Predictions of a model fitted to DFT.

ML-r²SCAN+rVV10 run on BaSrMo2O8 (space group P1), (-1 1 1) surface finished: γ_surf = 0.6 J/m^2
ML-r²SCAN+rVV10 run on non-crystalline Sr0.7Li0.3O0.35N0.33 (remark: a learned potential made the glass) finished: E_form = -1.6 eV/atom
ML-RPBE run on LaSn6Se8 (space group R-3), (11-20) surface finished: CH3 adsorption energy (RPBE) = 0.8 eV
ML-r²SCAN+rVV10 run on Pb3SnBa4 (space group Fm-3m) finished: predicted E_g = 0.0 eV
ML-HSE06 + spin-orbit coupling run on Ge0.34375Si0.65625/ZnTe0.5S0.5 heterostructure, coherently strained to (001)-oriented Si0.5Ge0.5 (remark: this method failed a lab check) finished: valence band offset (first layer relative to the second layer) = 0.4 eV
ML-r²SCAN run on SrCu2O2 (space group I4_1/amd) finished: ε_s = 15
ML-r²SCAN with HSE06 band edges run on film of Ti2Cu3 on SiGe(100) (remark: this method failed a lab check) finished: Schottky barrier Φ_n = 0.5 eV
ML-r²SCAN+D3 run on amorphous As23Si7S61Te9 (remark: a learned potential made the glass) finished: predicted electronic gap not counting tail states = 1.9 eV
ML-r²SCAN run on InTh2Mo5 (space group I4/mmm) finished: bulk modulus B = 140 GPa
ML-r²SCAN run on MoReC (space group Pna21), neutral C vacancy, C-rich finished: formation energy E_f = 0.7 eV
ML-HSE run on GeSi2O6 (space group C2/c), N on O's site (remark: further charges may be stable) finished: (0/−) acceptor level above the valence band = 3.5 eV
ML-r²SCAN run on Mn3Si4PtRh (space group Pnma), (0 1 1) surface finished: work function φ = 4.5 eV
ML-r²SCAN+rVV10 with HSE06 band edges run on potassium chloride (001) (rock salt structure) covered by lead(111) finished: Schottky barrier Φ_n = 2.9 eV
ML-r²SCAN with HSE06 band edges run on Ga3AlAs4 (space group P-43m), Ga vacancy (remark: further charges may be stable) finished: (0/−) acceptor level above the valence band = 0.4 eV
ML-RPBE run on YErSi2 (space group P1), (1 1 1) surface finished: RPBE ΔE_ads(*H) = -0.4 eV
ML-r²SCAN+rVV10 run on non-crystalline Ta2O5–In2O3–SiO2 (43.3 mol% Ta2O5, 23.3 mol% In2O3, 33.3 mol% SiO2) (remark: a learned potential made the glass) finished: elastic modulus = 88 GPa